Compound, Symmetry, System, Theory, Remark, Result
cubic Ir (111)/cubic C (100), -, -, ML-r2SCAN+rVV10 with HSE06 band edges, this method failed a lab check, φ_Bn 4.37 eV
Fm-3m La(111) on R-3m Ti5Al2C3(0001), -, -, ML-r2SCAN+rVV10, this method failed a lab check, ideal work of separation 2.77 J/m^2
amorphous In0.11As0.39Sb0.22S0.28, -, -, ML-r2SCAN with HSE06's shift, a learned potential made the glass; this method failed a lab check, predicted optical gap E_opt from Tauc extrapolation 0.57 eV
BaGe2As2, I41/amd, -, ML-r2SCAN+rVV10, -, modulus of rigidity (G) 21.9 GPa
C5H9FN2O3, P-1, -, ML-HSE06 hybrid DFT, -, predicted E_gap 5.95 eV
Ag2BiAlO4, P-3m1, "(0001)-oriented surface, from the bulk band edges", ML-r2SCAN meta-GGA, -, IP 4.01 eV
Tb2Ca2O5/Si gate stack, -, -, ML-r2SCAN with hybrid band edges, a learned potential made the glass; this method failed a lab check; 4f levels left out, electron injection barrier 1.32 eV
amorphous Al0.55Sr0.33Ti0.06Si0.06O1.39, -, -, an ML model of a learned potential, -, mass density 3.44 g/cm³